# A fitted model's guesses for known or invented materials (not calculations)

formula, space group, case, theory, remark, result
Ti7GeOs2Rh6, P3m1, -, ML-r2SCAN, -, shear modulus 71 GPa
Al4HfO8, C2/m, "interstitial O, in the growth that favours it most", ML-r2SCAN with HSE06 band edges, further charges may be stable, formation energy with Fermi level in mid gap 2.0 eV
P16Se21S3, Cm, -, ML-r2SCAN and r2SCAN+rVV10, -, electronic permittivity 8
(1 0 4) Al2FeNiIrPt3 surface, P4/mmm, -, ML-RPBE, -, adsorption energy of O by RPBE -0.1 eV
(1 1 0) La2HfO5 surface, Pnma, -, ML-r2SCAN, -, surface energy 0.9 J/m²
InAl2As3, Cc, "Sn on In's site, in the growth that favours it most", ML-r2SCAN+rVV10 with HSE06 band edges, further charges may be stable, formation energy with Fermi level in mid gap 0.2 eV
amorphous Si22Ti11.3O66.7, -, -, ML-r2SCAN, a learned potential made the glass, formation energy -2.9 eV/atom
Fr2HBr, R-3m, -, ML-r2SCAN+rVV10, -, hole mass 5 m_e